Output of a DFT surrogate for materials that may not exist (not simulated directly):

Crystal, Functional, Remark, Electron barrier [eV]
ZrRu/Si(001) contact, ML-r2SCAN with HSE06 band edges, this method failed a lab check, 0.31